ML-HSE06 predicts that CsLuW2O8 (No. 164) has an optical permittivity ε_opt of 2.67.

ML-r2SCAN gives GdBiO4 (C2/c) a r2SCAN high-frequency relative permittivity of 5.51.